Estimated by a model fitted to DFT

Mo-ended A15-type Mo$_{3}$Si(110) with a Pd(111) overlayer
functional: ML-predicted r2SCAN+rVV10
remark: this method has passed no lab check, and failed one on pairs that react
work of separation: 4.61 J m-2

rock salt-type VN(110) with an Al(001) overlayer
functional: ML-predicted r2SCAN+rVV10
remark: this method has passed no lab check, and failed one on pairs that react
work of separation: 2.7 J m-2

cubic SrMg(110)/cubic KBr(110) junction
functional: ML-predicted r2SCAN+rVV10
remark: this method failed a lab check: work of separation
work of separation: 0.38 J m-2

P-6m2 WN(10-10) on C2/c V2Se9(110)
functional: ML-predicted r2SCAN+rVV10
remark: this method failed a lab check: work of separation
work of separation: 0.47 J m-2

cubic Co$_{2}$MnGa(110)/trigonal Se(10$\bar{1}$0) junction
functional: ML-predicted r2SCAN+rVV10
remark: this method failed a lab check: work of separation
work of separation: 2.04 J m-2

rhombohedral B$_{13}$C$_{2}$(0001)/trigonal MgAl$_{2}$C$_{2}$(0001) junction
functional: ML-predicted r2SCAN+rVV10
remark: this method failed a lab check: work of separation
work of separation: 2.97 J m-2

tetragonal W$_{5}$Si$_{3}$(100)/rhombohedral RbNdO$_{2}$(0001) junction
functional: ML-predicted r2SCAN+rVV10
remark: this method failed a lab check: work of separation
work of separation: 0.51 J m-2

InSe(0001) [P$\bar{6}$m2]/tetragonal HfO$_{2}$(101) junction
functional: ML-predicted r2SCAN+rVV10
work of separation: 0.29 J m-2

NaH(100) with a BaSnF6(10-10) overlayer
functional: ML-predicted r2SCAN+rVV10
work of separation: 0.37 J m-2

hexagonal Sr(0001)/orthorhombic TaB(001) junction
functional: ML-predicted r2SCAN+rVV10
work of separation: 1.96 J m-2

cubic Ti$_{3}$AlN(111)/cubic CoSi$_{2}$(111) junction
functional: ML-predicted r2SCAN+rVV10
work of separation: 3.86 J m-2

tetragonal PbClF(001)/cubic ScF$_{3}$(100) junction
functional: ML-predicted r2SCAN+rVV10
work of separation: 0.47 J m-2